Learned estimates of DFT results for possibly hypothetical materials (not first-principles results).

monoclinic Zr<sub>3</sub>Sc<sub>13</sub>Ti<sub>4</sub>In<sub>3</sub> in P2/m, monoclinic; ML-r²SCAN; interband ε2 (1.25 eV) 31
orthorhombic LaScIn in Pnma, orthorhombic; ML-r²SCAN; interband ε2 (1.25 eV) 28
Ti2Ir2Ga in P4/mbm; ML-r²SCAN; interband ε2 (1.25 eV) 28
tetragonal Ti<sub>2</sub>NiB<sub>2</sub> in I4/mcm, tetragonal; ML-r²SCAN; interband ε2 (1.25 eV) 25
Sr2IrPdLi4 in Amm2; ML-r²SCAN; interband ε2 (1.25 eV) 19
Zn4In3Ir9Au12 in P4/mmm; ML-r²SCAN; interband ε2 (1.25 eV) 34
monoclinic In<sub>7</sub>Zn<sub>2</sub>Al<sub>3</sub> in P2/m, monoclinic; ML-r²SCAN; interband ε2 (1.25 eV) 58
hexagonal Pd<sub>5</sub>Bi in P-62m, hexagonal; ML-r²SCAN; interband ε2 (1.25 eV) 38
hexagonal Mn<sub>2</sub>InHRu<sub>4</sub> in P-6m2, hexagonal; ML-r²SCAN; interband ε2 (1.25 eV) 47
rhombohedral Mg<sub>12</sub>Zn<sub>6</sub>Pd in R-3, rhombohedral; ML-r²SCAN; interband ε2 (1.25 eV) 55
orthorhombic Hf<sub>4</sub>IrSn<sub>3</sub> in Pmm2, orthorhombic; ML-r²SCAN; interband ε2 (1.25 eV) 26
AlIn9Ga3Si2Bi7 in Pm; ML-r2SCAN+rVV10; interband ε2 (1.25 eV) 59
AlPb in P6/mmm; ML-r²SCAN; interband ε2 (1.25 eV) 31
tetragonal InPt<sub>4</sub>Ir<sub>5</sub> in P4/mmm, tetragonal; ML-r²SCAN; interband ε2 (1.25 eV) 48
tetragonal TaAl<sub>6</sub>GaPd<sub>8</sub>Rh<sub>5</sub> in P4/mmm, tetragonal; ML-r²SCAN; interband ε2 (1.25 eV) 27
rhombohedral La<sub>4</sub>TiZn<sub>2</sub>Al in R-3m, rhombohedral; ML-r²SCAN; interband ε2 (1.25 eV) 36
triclinic YSc<sub>9</sub>CrCd in P-1, triclinic; ML-r²SCAN; interband ε2 (1.25 eV) 28
rhombohedral Ca<sub>2</sub>RhGa in R3m, rhombohedral; ML-r2SCAN+rVV10; interband ε2 (1.25 eV) 10
tetragonal Cu<sub>7</sub>Re<sub>6</sub>AgMo<sub>2</sub> in P4/mmm, tetragonal; ML-r²SCAN; interband ε2 (1.25 eV) 47
YCu11 in I41/amd; ML-r²SCAN; interband ε2 (1.25 eV) 23
Ta12P7 in P-6; ML-r²SCAN; interband ε2 (1.25 eV) 41
tetragonal Ru<sub>2</sub>TiSb in P4/mmm, tetragonal; ML-r²SCAN; interband ε2 (1.25 eV) 15
hexagonal ZrIrAl in P-62m, hexagonal; ML-r²SCAN; interband ε2 (1.25 eV) 20
CuTa4Te4Se4 in F-43m; ML-r²SCAN; interband ε2 (1.25 eV) 8
monoclinic Sc<sub>6</sub>SnGe<sub>2</sub>S<sub>3</sub> in C2/m, monoclinic; ML-r²SCAN; interband ε2 (1.25 eV) 18
tetragonal MgIr<sub>9</sub>Ag<sub>2</sub> in P4/mmm, tetragonal; ML-r²SCAN; interband ε2 (1.25 eV) 60
tetragonal AlHf<sub>8</sub>N<sub>4</sub> in I4/m, tetragonal; ML-r²SCAN; interband ε2 (1.25 eV) 26
monoclinic Ca<sub>8</sub>Ga<sub>4</sub>Fe<sub>6</sub>PdAu<sub>2</sub> in C2, monoclinic; ML-r²SCAN; interband ε2 (1.25 eV) 27
La3Cu2Ag2 in C2/m; ML-r²SCAN; interband ε2 (1.25 eV) 32
orthorhombic Mg<sub>3</sub>BeZn<sub>2</sub>Cu<sub>6</sub>Si<sub>4</sub>Ge<sub>2</sub> in Ibam, orthorhombic; ML-r²SCAN; interband ε2 (1.25 eV) 24
rhombohedral Pt<sub>8</sub>S<sub>3</sub> in R-3m, rhombohedral; ML-r2SCAN+rVV10; interband ε2 (1.25 eV) 33
monoclinic Ti<sub>4</sub>RhS<sub>8</sub> in C2/m, monoclinic; ML-r²SCAN; interband ε2 (1.25 eV) 14